Estimated by a model fitted to DFT

With surrogate r2SCAN+rVV10, we obtain for a film of tetragonal MoSi2 (001) on trigonal Ni2In3 (0001) a work of separation (WoS) of 1.9 J/m2. Calculations on Y (0001)/B-type pentoxide-type Ta2O5 (110) with surrogate r2SCAN+rVV10 (remark: this method failed a lab check: a work of adhesion's change between two substrates) yield an interfacial cleavage energy of 2.6 J/m2. With surrogate r2SCAN+rVV10, we obtain for a film of face-centered cubic Pt (111) on body-centered cubic W (110) a work of separation (WoS) of 5.7 J/m2. Calculations on a film of α-Ti2Se (100) on body-centered cubic Na (110) with surrogate r2SCAN+rVV10 yield a work of separation (WoS) of 1.1 J/m2. With surrogate r2SCAN+rVV10, we obtain for Fm-3m K2O(111) on R3m BaTiO3(11-20) a work of separation (WoS) of 0.4 J/m2. Calculations on a film of tetragonal Nb3B2 (100) on A15 Cr3Si (110) with surrogate r2SCAN+rVV10 yield a work of separation (WoS) of 5.9 J/m2. With surrogate r2SCAN+rVV10, we obtain for a film of cubic LuMg (100) on cubic BaZrO3 (100) (remark: this method failed a lab check: work of separation) a work of separation (WoS) of 2 J/m2. With surrogate r2SCAN+rVV10, we obtain for a film of D8m W5Si3 (101) on rhombohedral NaTlO2 (10-14) (remark: this method failed a lab check: work of separation) a work of separation (WoS) of 2.2 J/m2. Calculations on a film of fluorite-type PtIn2 (111) on cubic InAs (111)A with surrogate r2SCAN+rVV10 (remark: this method failed a lab check: work of separation) yield a work of separation (WoS) of 1.1 J/m2. With surrogate r2SCAN+rVV10, we obtain for Fm-3m La(111) on Cmcm HfGe2(010) a work of separation (WoS) of 3.1 J/m2. With surrogate r2SCAN+rVV10, we obtain for a film of rhombohedral Bi (01-12) on CuAu-type NbIr (100) a work of separation (WoS) of 2.7 J/m2. With surrogate r2SCAN+rVV10, we obtain for a film of tetragonal YB4 (001) on cubic C (100) (remark: this method failed a lab check: work of separation) a work of separation (WoS) of 3.7 J/m2.